Neural-network predictions (not calculations).

Task: estimate the ML-r2SCAN meta-GGA result for intermetallic Mg3AgGa12 in P4/mmm.
Answer: Drude plasma frequency 8.6 eV

Task: estimate the ML-r2SCAN meta-GGA result for intermetallic MgAg6Ga2 in I4/mmm.
Answer: Drude plasma frequency 7.4 eV

Q: What does ML-r2SCAN meta-GGA give for V9Zn6Ga2Ag7 in P63mc?
A: The Drude plasma frequency is 1.9 eV.

Q: What does ML-r2SCAN meta-GGA give for Al3FeGa8Pd3Pt in P1?
A: The Drude plasma frequency is 3.4 eV.

Task: estimate the ML-r2SCAN meta-GGA result for intermetallic LaMg4Ga3 in P4/mmm.
Answer: Drude plasma frequency 4.1 eV

Q: What does ML-r2SCAN meta-GGA give for Ti2CuCo9 in P6mm?
A: The Drude plasma frequency is 3.2 eV.

Task: estimate the ML-r2SCAN meta-GGA result for Al6Au4InSn4Y8 in F222.
Answer: Drude plasma frequency 2.4 eV

Task: estimate the ML-r2SCAN meta-GGA result for the vanadium rhodium silicide V5Rh6Si in Immm.
Answer: Drude plasma frequency 2.4 eV

Q: What does ML-r2SCAN meta-GGA give for intermetallic TiPt9In2 in P4/mmm?
A: The Drude plasma frequency is 3.5 eV.

Task: estimate the ML-r2SCAN meta-GGA result for the palladium platinum arsenide Pd5PtAs in P4/mmm.
Answer: Drude plasma frequency 4.8 eV

Q: What does ML-r²SCAN+rVV10 give for the hafnium calcium fluoride HfCa2F in Fd-3m?
A: The Drude plasma frequency is 2.1 eV.

Q: What does ML-r2SCAN meta-GGA give for the rhodium iridium silicide RhIrSi in P3m1?
A: The Drude plasma frequency is 7.1 eV.

Task: estimate the ML-r2SCAN meta-GGA result for La2Cu3O in Fmmm.
Answer: Drude plasma frequency 3.4 eV

Q: What does ML-r²SCAN+rVV10 give for the beryllium gallium antimonide Be3Ga2Sb4 in C2/m?
A: The Drude plasma frequency is 2.3 eV.

Task: estimate the ML-r2SCAN meta-GGA result for intermetallic Sr8V2Ag in C2/m.
Answer: Drude plasma frequency 1.4 eV

Task: estimate the ML-r2SCAN meta-GGA result for TiNiRhCu in Pmmm.
Answer: Drude plasma frequency 2.8 eV

Q: What does ML-r2SCAN meta-GGA give for NiSe3 in R-3m?
A: The Drude plasma frequency is 4.0 eV.

Q: What does ML-r²SCAN+rVV10 give for Dy3In3La5Te10Zn in P-3m1?
A: The Drude plasma frequency is 2.1 eV.

Q: What does ML-r2SCAN meta-GGA give for Cu10Pd5S2Se3 in P4/n?
A: The Drude plasma frequency is 2.2 eV.

Q: What does ML-r2SCAN meta-GGA give for Zr15Sn9SeN2 in P4/mmm?
A: The Drude plasma frequency is 2.4 eV.

Q: What does ML-r2SCAN meta-GGA give for Au7Ba7IrLa7Zn12 in P-3m1?
A: The Drude plasma frequency is 2.3 eV.

Q: What does ML-r2SCAN meta-GGA give for the iron zirconium germanide Fe2ZrGe in Fm-3m?
A: The Drude plasma frequency is 2.5 eV.

Task: estimate the ML-r2SCAN meta-GGA result for the scandium aluminum germanide Sc2AlGe3 in Amm2.
Answer: Drude plasma frequency 4.4 eV

Q: What does ML-r2SCAN meta-GGA give for intermetallic WNiPt in Imm2?
A: The Drude plasma frequency is 5.5 eV.

Task: estimate the ML-r2SCAN meta-GGA result for the hafnium titanium chromium sulfide Hf2Ti3Cr5S5 in Ima2.
Answer: Drude plasma frequency 1.6 eV

Q: What does ML-r2SCAN meta-GGA give for Ba2Rh2Ir5 in R-3m?
A: The Drude plasma frequency is 3.1 eV.

Q: What does ML-r²SCAN+rVV10 give for intermetallic Ca3La7GaBi6 in P1?
A: The Drude plasma frequency is 1.2 eV.

Task: estimate the ML-r2SCAN meta-GGA result for intermetallic Ca2La4Zn3Mg in P-4m2.
Answer: Drude plasma frequency 2.3 eV

Task: estimate the ML-r2SCAN meta-GGA result for intermetallic Mg4Ga9Ag23Sn6 in Cmmm.
Answer: Drude plasma frequency 4.6 eV

Task: estimate the ML-r2SCAN meta-GGA result for NP2Y4 in Pbam.
Answer: Drude plasma frequency 2.2 eV

Task: estimate the ML-r2SCAN meta-GGA result for intermetallic PdZnGaAl2 in P21/m.
Answer: Drude plasma frequency 5.5 eV

Q: What does ML-r2SCAN meta-GGA give for intermetallic Fe2MnGa in P42/m?
A: The Drude plasma frequency is 3.7 eV.